Task: estimate the ML-r²SCAN+rVV10 with HSE06 band edges result for R-3m NaLuS2(10-14) on Fm-3m Rb2TeCl6(100).
Answer: valence band offset (NaLuS2 relative to Rb2TeCl6) 1.20 eV

Q: What does ML-r²SCAN+rVV10 with HSE06 band edges give for the orthorhombic Si2N2O(110)/tetragonal BaCu2O2(001) interface?
A: The valence band offset (Si2N2O relative to BaCu2O2) is -1.27 eV.

Task: estimate the ML-r²SCAN+rVV10 with HSE06 band edges result for the trigonal Ag2BaS2(10-11)/cubic CoAl2O4(100) interface.
Answer: valence band offset (Ag2BaS2 relative to CoAl2O4) 1.02 eV

Q: What does ML-r²SCAN+rVV10 with HSE06 band edges give for the orthorhombic FeSe2(101)/cubic LiF(100) interface?
A: The valence band offset (FeSe2 relative to LiF) is 4.03 eV.

Q: What does ML-r²SCAN+rVV10 with HSE06 band edges give for the hexagonal MoS2(0001)/cubic RbCl(100) interface?
A: The valence band offset (MoS2 relative to RbCl) is 1.49 eV.

Q: What does ML-r²SCAN+rVV10 with HSE06 band edges give for the orthorhombic Cs2P3(111)/tetragonal AgGaS2(101) interface?
A: The valence band offset (Cs2P3 relative to AgGaS2) is 1.52 eV.

Task: estimate the ML-r²SCAN+rVV10 with HSE06 band edges result for R-3m KErS2(10-14) on F-43m BeSe(110) (remark: 4f levels left out).
Answer: valence band offset (KErS2 relative to BeSe) -0.18 eV

Q: What does ML-r²SCAN+rVV10 with HSE06 band edges give for the tetragonal RuIn3(101)/cubic Si(111) interface?
A: The valence band offset (RuIn3 relative to Si) is 0.23 eV.

Task: estimate the ML-r²SCAN+rVV10 with HSE06 band edges result for the cubic BaO(100)/orthorhombic CaPtO3(010) interface.
Answer: valence band offset (BaO relative to CaPtO3) 0.33 eV

Q: What does ML-r²SCAN+rVV10 with HSE06 band edges give for the orthorhombic Sr3SiO(010)/rhombohedral Ca2PI(0001) interface, coincidence cell 2?
A: The valence band offset (Sr3SiO relative to Ca2PI) is 2.03 eV.

Task: estimate the ML-r²SCAN+rVV10 with HSE06 band edges result for the tetragonal ZrO2(001)/SiC(110) [F-43m] interface.
Answer: valence band offset (ZrO2 relative to SiC) -2.70 eV

Task: estimate the ML-r²SCAN+rVV10 with HSE06 band edges result for the cubic NaCl(110)/hexagonal BN(0001) interface.
Answer: valence band offset (NaCl relative to BN) -0.78 eV

Q: What does ML-r²SCAN+rVV10 with HSE06 band edges give for the tetragonal PbClF(001)/hexagonal LiO(0001) interface?
A: The valence band offset (PbClF relative to LiO) is -3.21 eV.

Task: estimate the ML-r²SCAN+rVV10 with HSE06 band edges result for Fm-3m SrO(100) on I4/mmm Ba2ZrS4(001).
Answer: valence band offset (SrO relative to Ba2ZrS4) -0.71 eV

Q: What does ML-r²SCAN+rVV10 with HSE06 band edges give for P63/mmc BN(0001) on Pmc21 AlInN2(010) [wurtzite (10-10)]?
A: The valence band offset (BN relative to AlInN2) is -0.53 eV.

Task: estimate the ML-r²SCAN+rVV10 with HSE06 band edges result for the tetragonal Sr2ZnN2(001)/orthorhombic SrY2O4(001) interface.
Answer: valence band offset (Sr2ZnN2 relative to SrY2O4) 2.60 eV